Bi2 Mg1 Zr1 in P4/mmm by ML-r2SCAN+rVV10 → ε_2^inter(1.25 eV) 22.0